These calculated values have been blurred a little, so none is exact.

When V_{O}–Si_{Hf} in orthorhombic hafnium dioxide (No. 29) is treated with approximate r2SCAN, the transition level above valence band (+1/0) is 3.4 eV.
Entry for Zr_{Al}–B_{Al} in wurtzite aluminum nitride (No. 186): approximate r2SCAN binding energy (positive if they attract) (B_Al(+1) + Zr_Al(+1) → B_Al–Zr_Al(+2)) = -0.20 eV.
Here the segregation energy (from the interior of Si) for the Si0.5Ge0.5/Si(110) heterostructure with an interfacial Ge or Si atom replaced by Sn (0.6×10¹⁴ cm⁻²) (remark: the alloy is an ordered stand-in) is given by approximate r2SCAN as about -0.04 eV.
In the case of migration of the Ga_{Sn}–V_{Sn} pair in rutile stannic oxide (-5 charge state) (remark: r2SCAN's barrier changed by -0.32 eV from the smaller supercell to the larger, so it may not be converged in the cell's size; The guest and the vacancy have formal charges of one sign, so they may repel, and be kept together only by the definition), the migration barrier (along [0 0 1]) from approximate r2SCAN is about 1.72 eV.
Question: For an AgNi/HfO2 stack (remark: a learned potential made the glass), what is the unrelaxed work of separation in approximate r2SCAN? Answer: 0.9 J/m².
What does approximate r2SCAN give for the migration barrier (in all three dimensions) of migration of the Ag_{Ta}–V_{Ta} pair in bcc tantalum metal? about 0.93 eV.
We report the approximate r2SCAN energy relative to the main interface site (as an interstitial, in the interface) for the Si/Si0.75Ge0.25(001) heterojunction with Cl incorporated interstitially at the interface (1.66×10¹⁴ cm⁻²) (remark: the alloy is an ordered stand-in) as about 0.0 eV.
For Zn substituting for Ga or In at the In0.5Ga0.5As/InP(001) interface (0.72×10¹⁴ cm⁻²), approximate r2SCAN gives the segregation energy (from the interior of InP) as -0.23 eV.
Applied to Be on B's site next to a vacancy of N in h-BN (P63/mmc), approximate HSE06 gives the transition level below conduction band (-1/-2) as -0.15 eV.
Modelling the junction between PbTiO3 and BaTiO3 on a (001) PbTiO3 substrate (remark: this method failed a lab check: barrier for electrons) with approximate dielectric-dependent hybrid + SOC, one finds that the electron barrier from the first layer into the second is -0.12 eV.
In the approximate r2SCAN (Ansatz, on VASP's structure) description of P_Si at the a-Ti0.50Si0.50/Si contact (sample 14, plane 2, site 2, neighbours: 2 Ti, 3 Si), the segregation energy from the bulk is -0.31 eV.
For Al on Si's site next to interstitial Li in α-quartz SiO2 (P3221), we find the approximate HSE06 binding energy (positive if they attract) (between neutral defects) to be about 7.56 eV.
For reference, the approximate r2SCAN metastable transition level above valence band (+1/0) for F on O's site next to F on O's site in cubic Sc2O3 (Ia-3) is 4.02 eV.
With approximate r2SCAN, the segregation energy (from the interior of Ge) for the Ge/Si0.25Ge0.75(001) heterojunction with O incorporated interstitially at the interface (1.59×10¹⁴ cm⁻²) (remark: the alloy is an ordered stand-in) is -1.8 eV.
We report the approximate HSE06 (Ansatz, unrelaxed) shift of the electron barrier for sample 3 of the contact of amorphous Co0.50Si0.50 on silicon with Si replaced by P at plane 3, site 1 (4 Si neighbours) as -0.9 eV.
Approximate HSE06 puts the conduction band offset (Si0.5Ge0.5 less Si) for the interface of Si0.5Ge0.5 on Si(110) (remark: the alloy is an ordered stand-in) at 0.1 eV.
Based on approximate HSE06, the metastable transition level below conduction band (0/-1) for Y_{Hf}–N_{O} in baddeleyite-type hafnium dioxide is estimated at about 3.34 eV.
